These calculated values have been blurred a little, so none is exact.

Note on a Σ17(410) grain boundary in Cu with O for its roomy atom: segregation energy per defect with approximate r2SCAN (VASP, on a learned potential's structure, cutoff ev: 450, mesh ang: 32) is -0.68 eV.
Turning to interstitial oxygen at the interface of GaP grown on (001)-oriented silicon (1.69×10¹⁴ per cm²), the approximate HSE06 hybrid DFT energy relative to the main interface site (as an interstitial, in the interior of Si) amounts to about 0.1 eV.
Property: hole barrier from the lower sheet into the upper; system: the GaTe/ZrSe3 vdW heterojunction (remark: this method failed a lab check: barrier for holes); approximate r2SCAN+rVV10 with HSE06 band edges value: 0.3 eV.
Property: metastable transition level below conduction band (0/-1); system: a pair made of chlorine replacing selenium and a zinc vacancy in cubic ZnSe; approximate HSE06 hybrid DFT value: about 2.78 eV.
For AlN/Ga0.25Al0.75N, strained to Al0.8125Ga0.1875N (0001) (remark: this method failed a lab check: barrier for holes), the approximate HSE06 + spin-orbit coupling hole barrier from the first layer into the second is 0.0 eV.
The entry for the AlOCl/W0.75Mo0.25S2 vdW heterojunction records the approximate r2SCAN+rVV10 with HSE06 band edges electron barrier from the lower sheet into the upper as 2.3 eV.
For silicon replacing tin in cassiterite (SnO2), we find the approximate HSE06 hybrid DFT transition level above valence band (+1/0) to be about 0.97 eV.
Turning to a pair made of hafnium replacing lanthanum and zirconium replacing lanthanum in A-La2O3 (remark: a level of Hf_La(0) may be missing; a level of Zr_La(0) may be missing), the approximate HSE06 hybrid DFT binding energy (positive if they attract) (between neutral defects) amounts to about 0.48 eV.
For the transition level above valence band (+1/0) for a beryllium vacancy in bromellite (BeO), the approximate PBE0 value is about 1.55 eV.
Approximate r2SCAN+rVV10 with HSE06 band edges puts the conduction offset (film less substrate) for P63/mmc AgAlO2(10-10) on Fm-3m MgO(100) at -3.86 eV.
System: Sn in place of Al or In at the interface of In0.5Al0.5As on InP(001) (1.43×10¹⁴ per cm²); functional: approximate HSE06 hybrid DFT; segregation energy (from the interior of In0.5Al0.5As): about -0.09 eV.
